Crystal; Symmetry; Functional; Result
triclinic LiTeOF5; P1; ML-r²SCAN; modulus of rigidity (G) 11.5 GPa
orthorhombic LiY2Zr2O5S2; Immm; ML-r²SCAN; bulk modulus K 121 GPa